Rough figures, taken from calculations and perturbed at random

* wurtzite GaN (space group P63mc), nearest-neighbour configuration of As on the N sublattice and the Ga interstitial: approximate HSE06 binding energy (Fermi level at mid-gap) 0.41 eV
* monoclinic HfO2, Ba on the Hf sublattice directly beside an empty O lattice site: approximate HSE06 energy released by the reaction Ba_Hf(-2) + v_O(-1) → Ba_Hf–v_O(-3) 0.21 eV
* SiC (space group F-43m), +2 state of N(C) diffusing via V(C), 3C, unpaired electrons: 1: approximate r2SCAN activation energy for migration (in all three dimensions) 4.79 eV
* alpha-Al2O3, Ga on Al's site next to interstitial H: approximate HSE06 (remark: Ga_Al–H_i(-3) has rearranged away from the named sites; some electrons of Ga_Al–H_i(-3) may be the host's own; some electrons of Ga_Al(-2) may be the host's own) binding energy (Fermi level at the conduction band's bottom) -0.64 eV
* Si, N_Si–V_Si pair in charge state 0, diamond-cubic, unpaired electrons: 1: approximate HSE06 (remark: The program warned of excitonic_instability at the lowest form or on the highest hop, so an electronic state may not be the lowest) energy barrier for diffusion (excluding formation) (in all three dimensions) 3.06 eV
* cubic BN, complex of a B vacancy and a missing N atom: approximate HSE06 (remark: v_N can rearrange into a lower defect) binding energy of the neutral pair 5.46 eV